Surrogate-model predictions

1. bixbyite indium oxide (space group Ia3̄), In-site vacancy next to a Be dopant on an In site: ML-predicted hybrid DFT (HSE06) (remark: shallow levels aren't counted) charge-state transition level (-/3-) referenced to the VBM 2.51 eV
2. α-quartz silica, interstitial Ga diffusion, q=+3: estimated DFT (r2SCAN) migration barrier 0.18 eV
3. HZO (space group Pc), interstitial H atom next to an In dopant on a Hf site, ordered alloy: ML-hybrid DFT (HSE06) pairing energy (In(Hf)⁻ + Hᵢ⁺ → (In(Hf)-Hᵢ)⁰, positive means attraction) 0.38 eV
4. IGZO (space group P2/m), interstitial Co atom next to a Hf dopant on a Ga site, ordered alloy: surrogate hybrid DFT (HSE06) pairing energy (Hf(Ga)⁺ + Coᵢ⁺ → (Hf(Ga)-Coᵢ)²⁺, positive means attraction) -0.25 eV
5. monoclinic hafnium oxide (space group P2₁/c), interstitial N atom next to a Be dopant on a Hf site: estimated hybrid DFT (HSE06) pairing energy (Fermi energy at mid-gap, positive means attraction) 1.63 eV
6. α-SnO (space group P4/nmm), Al on Sn's site next to S on O's site: ML-estimated hybrid DFT (HSE06) (remark: shallow levels aren't counted) charge-state transition level (+/0) referenced to the VBM 0.27 eV
7. ZB gallium arsenide, Y dopant on a Ga site next to an In dopant on a Ga site: ML-hybrid DFT (HSE06) pairing energy (Fermi energy at the conduction band edge, positive means attraction) -0.03 eV
8. zincblende zinc telluride, Ti dopant on a Zn site next to a Cl dopant on a Te site: estimated hybrid DFT (HSE06) pairing energy (neutral pair from neutral constituents, positive means attraction) 1.05 eV
9. c-silicon, interstitial Cu atom next to a substitutional S impurity: ML-hybrid DFT (HSE06) (remark: shallow levels aren't counted) charge-state transition level (+/0) under the CBM 0.31 eV
10. magnesium oxide (space group Fm3̄m), Hf dopant on a Mg site next to a Ge dopant on a Mg site: estimated hybrid DFT (HSE06) (remark: shallow levels aren't counted) charge-state transition level (4+/2+) referenced to the VBM 3.29 eV
11. cubic yttrium oxide (space group Ia3̄), O-site vacancy next to a W dopant on an Y site: surrogate hybrid DFT (HSE06) pairing energy (W(Y)²⁺ + V(O)²⁺ → (W(Y)-V(O))⁴⁺, positive means attraction) -0.66 eV
12. wurtzite aluminum nitride, Te dopant on a N site next to a C dopant on a N site: ML-predicted hybrid DFT (HSE06) pairing energy (neutral pair from neutral constituents, positive means attraction) 4.41 eV
13. corundum (alumina), interstitial Mn atom next to a Mg dopant on an Al site: ML-estimated hybrid DFT (HSE06) (remark: shallow levels aren't counted) charge-state transition level (+/0) referenced to the VBM 3.97 eV
14. diamond-cubic germanium (space group Fd3̄m), interstitial O atom next to a substitutional Cl impurity: ML-estimated hybrid DFT (HSE06) pairing energy (Cl(Ge)³⁺ + Oᵢ⁰ → (Cl(Ge)-Oᵢ)³⁺, positive means attraction) 0.52 eV
15. wurtzite GaN (space group P63mc), Al on Ga's site next to Na on Ga's site: surrogate hybrid DFT (HSE06) pairing energy (Al(Ga)⁰ + Na(Ga)⁺ → (Al(Ga)-Na(Ga))⁺, positive means attraction) 0.09 eV
16. cubic BAs (space group F-43m), Ge on B's site next to interstitial F: ML-estimated hybrid DFT (HSE06) pairing energy (Ge(B)⁺ + Fᵢ⁻ → (Ge(B)-Fᵢ)⁰, positive means attraction) 0.62 eV